amorphous Ba–B–Si–O (30.2 at.% Ba, 10.4 at.% B, 4.5 at.% Si and 54.9 at.% O) by ML-r2SCAN+rVV10 (remark: a learned potential made the glass) => ΔE_form -3.02 eV/atom
Ra2Eu(BO3)2 [C2/m] by ML-r2SCAN => bulk modulus 71 GPa
In₀.₁₂₅Ga₀.₈₇₅P/In₀.₅Ga₀.₅As on GaAs(001) by ML-HSE06 + SOC (remark: this method failed a lab check) => barrier height for holes going from In₀.₁₂₅Ga₀.₈₇₅P to In₀.₅Ga₀.₅As -0.50 eV
PdGeO₄ [C2/m, No. 12], point defect Oᵢ by ML-DD-RSH-CAM (remark: further charges may be stable) => trap level Et − Ev (−1/0) 3.49 eV
tristrontium tungstate [R-3c, No. 167], (0001) face by ML-r2SCAN => valence band maximum below the vacuum level 3.88 eV
In₀.₁₂₅Al₀.₈₇₅As/In₀.₅Al₀.₂₅Ga₀.₂₅As on GaAs(001) by ML-HSE06 + SOC (remark: this method failed a lab check) => barrier height for electrons going from In₀.₁₂₅Al₀.₈₇₅As to In₀.₅Al₀.₂₅Ga₀.₂₅As -0.30 eV
thorium disulfide [Pnma, No. 62] by ML-r2SCAN+rVV10 (remark: without LO-TO splitting) => maximum zone-center phonon frequency (no LO-TO splitting) 354 cm-1
CuCdAlTe3 [Cc], Al vacancy by ML-HSE06 (remark: further charges may be stable) => trap level Et − Ev (−1/0) 0.15 eV